Machine-learning estimates for materials that may not exist (not first-principles results):

Compound & Space group & System & Functional & Result \\
\hline
FeGa2Te4 & I-42m & 300 K & ML-r²SCAN & isotope-pure lattice thermal conductivity (LTC) 7.0 W/(m K) \\
C11H16BrN & P21 & temperature: 300 & ML-r²SCAN+rVV10 & directionally averaged lattice thermal conductivity κl at 300 K for a monoisotopic composition (Peierls–Boltzmann equation, r2SCAN) 1.07 W/(m K) \\
Hf2Mo2S9Se5Sn2 & Pm & temperature: 300 & ML-r²SCAN+rVV10 & directionally averaged lattice thermal conductivity κl at 300 K for a monoisotopic composition (Peierls–Boltzmann equation, r2SCAN) 8.0 W/(m K) \\
Fe3Si2Sr3TaTe14 & P321 & 300 K & ML-r²SCAN+U & isotope-pure lattice thermal conductivity (LTC) 0.40 W/(m K) \\
FeMgO7V2 & P-1 & 300 K & ML-r²SCAN+U & isotope-pure lattice thermal conductivity (LTC) 4.1 W/(m K) \\
Ca18Se13S5 & P4/mmm & - & ML-r²SCAN & directionally averaged lattice thermal conductivity κl at 300 K for a monoisotopic composition (Peierls–Boltzmann equation, r2SCAN) 9.2 W/(m K) \\
Be7HgPo4Te4 & P1 & 300 K & ML-r²SCAN+rVV10 & isotope-pure lattice thermal conductivity (LTC) 6.8 W/(m K) \\
Cs2PtSe2 & P-3m1 & - & ML-r²SCAN & directionally averaged lattice thermal conductivity κl at 300 K for a monoisotopic composition (Peierls–Boltzmann equation, r2SCAN) 1.76 W/(m K) \\
BaI6O18Zr & P-1 & 300 K & ML-r²SCAN & isotope-pure lattice thermal conductivity (LTC) 1.17 W/(m K) \\
K4Nb4O17Ta2 & Amm2 & temperature: 300 & ML-r²SCAN & directionally averaged lattice thermal conductivity κl at 300 K for a monoisotopic composition (Peierls–Boltzmann equation, r2SCAN) 3.00 W/(m K) \\
Ag2S3SiTeZn & Cm & - & ML-r²SCAN+rVV10 & directionally averaged lattice thermal conductivity κl at 300 K for a monoisotopic composition (Peierls–Boltzmann equation, r2SCAN) 0.84 W/(m K) \\
Cr8Fe3NiO16 & P-4m2 & 300 K & ML-r²SCAN+U & isotope-pure lattice thermal conductivity (LTC) 20.9 W/(m K) \\
CuHg2InTe4 & P2221 & temperature: 300 & ML-r²SCAN & directionally averaged lattice thermal conductivity κl at 300 K for a monoisotopic composition (Peierls–Boltzmann equation, r2SCAN) 0.89 W/(m K) \\
Li6O7Zr2 & P63mc & 300 K & ML-r²SCAN+U & isotope-pure lattice thermal conductivity (LTC) 5.0 W/(m K) \\
Nd4USeO12 & P-1 & at 300 K & ML-r²SCAN+rVV10 & isotope-pure lattice thermal conductivity (LTC) 3.12 W/(m K) \\
AgGaS4Zn2 & I-42m & - & ML-r²SCAN & directionally averaged lattice thermal conductivity κl at 300 K for a monoisotopic composition (Peierls–Boltzmann equation, r2SCAN) 4.8 W/(m K) \\